| formula | symmetry | case | method | remark | result |
|---|---|---|---|---|---|
| Ni3Se | Cmcm | (112) surface | ML-RPBE | - | ΔE_H (RPBE) -0.35 eV |
| amorphous silicon-carbon-nitrogen-oxygen (23 at.% Si, 62 at.% C, 11 at.% N and 4 at.% O, density 2.224 g/cm³) | - | - | ML-r2SCAN+rVV10 | a learned potential made the glass | ΔE_form 0.12 eV/atom |
| Ni3Si/F-terminated diamond(110) Schottky contact | - | - | ML-r2SCAN with HSE06 band edges | this method failed a lab check | Schottky barrier Φ_n 1.05 eV |
| Ti3CrGa2O2 | #156 | - | ML-r²SCAN | - | ω_p 2.32 eV |
| ZrRu/amorphous Al2O3 stack | - | - | ML-r²SCAN | a learned potential made the glass | ideal work of separation with unrelaxed surfaces 2.91 J/m^2 |
| C6H6ClO2GeSn | Ama2 | - | ML-r2SCAN+rVV10 | - | formation energy -0.35 eV/atom |
| amorphous gallium-germanium-silicon-selenium-sulfur (28 at.% Ga, 31 at.% Ge, 16 at.% Si, 5 at.% Se and 20 at.% S) | - | - | ML-r2SCAN+D3 | a learned potential made the glass | energy of formation per atom -0.27 eV/atom |
| Mg8Sc3TaZnGa4Ag3 | #11 | - | ML-r²SCAN | - | formation energy -0.24 eV/atom |
| PaTa2B3O12 | #2 | - | ML-r²SCAN | - | estimated E_g 3.23 eV |
| Sr6TiRu3VO18 | #146 | - | ML-r²SCAN | - | shear modulus μ 81 GPa |
| amorphous Hf62Zr23Si15 oxide | - | - | ML-r2SCAN with HSE06's shift | a learned potential made the glass; this method failed a lab check | estimated band gap energy by the Tauc method 5.42 eV |
| Sr3Fe3As2Ir | #13 | - | ML-r²SCAN | - | K_0 58 GPa |
| CaMgGa2Si2N6 | #2 | temp. 300 K | ML-r²SCAN | - | isotopically pure lattice thermal conductivity 12.2 W/mK |
| InGaP2(100) [zincblende (110)]/Si2N2O(110) heterointerface | - | - | ML-r2SCAN+rVV10 with HSE06 band edges | - | valence band offset of the film with respect to the substrate 1.71 eV |
| Li3Tl7Ga7P21 | #115 | Ga_i diffusion, ion charge: 3, path: the easiest | ML-HSE06 on a learned potential's paths | - | migration barrier 0.79 eV |
| Y2RuSi2 | C2/m | - | ML-r²SCAN | - | ω_p 2.06 eV |